Within ML-r²SCAN, a dilute Cr impurity in cobalt metal (P63/mmc) is found to have a heat of solution from its element of 0.31 eV.